formula, space group, system, functional, remark, result
InAs/In0.75Ga0.25P0.375Sb0.625 heterojunction on a (001) InP substrate, -, -, ML-HSE06+SOC, this method failed a lab check, CBM of the second layer relative to the first layer 0.58 eV
LiCoPd2, "P-6m2, hexagonal", -, ML-DFT (r2SCAN), -, bare plasma frequency ω_pl 5.66 eV
HfZnGa2, P4/mmm, (102) surface, ML-DFT (r2SCAN), -, surface formation energy 1.35 J/m2
AlSiAs3, "Pnma, orthorhombic", As-site vacancy, ML-DD-RSH-CAM, further charges may be stable, transition level ε(0/-1) measured from the VBM 0.32 eV